Crystal	Space group	System	Functional	Remark	Result
K2Te3O7	P-1	(010) surface	ML-r2SCAN meta-GGA	-	ionization potential 5.43 eV
In6ZnCu6	Immm, No. 71	-	ML-r2SCAN meta-GGA	-	shear modulus 38.8 GPa
CuTa gate on amorphous SiO2	-	-	ML-r2SCAN meta-GGA	a learned potential made the glass	unrelaxed work of separation 0.91 J/m²
CuSbS2	Pnma, No. 62	one copper and one antimony atom with their lattice sites swapped, charge: 0	ML-r2SCAN+rVV10	-	energy to exchange two nearby atoms 1.77 eV
cubic ZnAl2O4 (100) with a tetragonal CoPt (001) overlayer	-	-	ML-r2SCAN+rVV10 with HSE06 band edges	this method failed a lab check	electron barrier 2.48 eV
Au6Pt10Fe2V3Ti6	Pmmm, No. 47	-	ML-r2SCAN meta-GGA	-	energy of formation -0.64 eV per atom
Cd2Ge2AsSb3	C2, No. 5	-	ML-r2SCAN and r2SCAN+rVV10	-	electronic permittivity 18.4
(12-32) Pt5Sc4Sr surface	R-3m, No. 166	-	ML-r2SCAN+rVV10	-	work function 3.22 eV
monoclinic Bi2In4S9 (001)/cubic SrZrO3 (110)	-	-	ML-r2SCAN+rVV10 with HSE06 band edges	-	valence offset (film less substrate) 1.33 eV
Hg3TlF7	C2/m, No. 12	F interstitial	ML-HSE06 hybrid DFT	further charges may be stable	transition level above valence band (0/-1) 0.94 eV
(010) TiO2 surface	Pbcn, No. 60	-	ML-r2SCAN+D4	-	ionization potential 7.81 eV
Pd39Co6Cr9Sc8	I4/mmm, No. 139	-	ML-r2SCAN meta-GGA	-	energy of formation -0.43 eV per atom
LaRh3 on CdS(0001)	-	-	ML-r2SCAN meta-GGA	-	interface energy -0.98 J/m²
SnZn2GeP4	I-4, No. 82	at 300 K	ML-r2SCAN meta-GGA	-	isotopically pure lattice thermal conductivity 38 W/(m K)
(101) CrS2 surface	I4122, No. 98	-	ML-RPBE	-	adsorption energy of H by RPBE -0.28 eV
In2Li2SiS6	Cc, No. 9	-	ML-r2SCAN meta-GGA	-	estimated band gap 2.69 eV
Se0.81Ge0.1Sb0.07Ga0.02 glass	-	-	ML-HSE06 hybrid DFT	a learned potential made the glass	estimated gap without tail states 2.04 eV
two-layer PdSSe slab	-	-	ML-r2SCAN+rVV10	this method failed a lab check	work of separation 0.408 J/m²
Rh3Se8/Ge (111)	-	-	ML-r2SCAN meta-GGA	-	interface energy 0.37 J/m²
Au2Y8Sr2O15	P312, No. 149	one gold and one strontium atom with their lattice sites swapped, charge: 0	ML-r2SCAN meta-GGA	-	energy to exchange two nearby atoms 2.59 eV
monolayer phosphorene/RhTe2	-	-	ML-r2SCAN+rVV10	-	unrelaxed work of separation 0.34 J/m²
(100) CdHg2Cs2Te3S surface	C2/m, No. 12	-	ML-r2SCAN meta-GGA	-	surface energy 0.16 J/m²
Ge0.875Sn0.125/Ge0.90625Sn0.09375, strained to GaAs (110)	-	-	ML-HSE06 + spin-orbit coupling	this method failed a lab check	hole barrier from the first layer into the second 0.04 eV
Ca3TaO6	C2/m	-	ML-HSE06 hybrid DFT	-	estimated band gap 0.00 eV
Sb(0001) on TiO2(101) (rutile structure)	-	-	ML-r2SCAN+rVV10 with HSE06 band edges	-	electron barrier 0.53 eV
La2Au3Zn4Al	P-4m2	-	ML-r2SCAN meta-GGA	-	energy of formation -0.59 eV per atom
MoTa gate on amorphous HfO2, with 2 O/nm² at the interface	-	-	ML-r2SCAN meta-GGA	a learned potential made the glass; this method failed a lab check	effective work function 3.94 eV
RbTlCr2O8	P2/m	-	ML-r2SCAN meta-GGA	-	static permittivity 8.2
C12H14Br2CuN2	P21/c, No. 14	-	ML-r2SCAN+rVV10	-	estimated band gap 1.37 eV
cubic Rb2O (110)/tetragonal Ba2SnO4 (001)	-	-	ML-r2SCAN+rVV10 with HSE06 band edges	-	valence offset (film less substrate) 1.35 eV
Tc2Ac2BaK2O10	R-3, No. 148	-	ML-r2SCANh	-	energy of formation -2.47 eV per atom
Ti2VOs3	P-3m1	-	ML-r2SCAN meta-GGA	-	shear modulus 144 GPa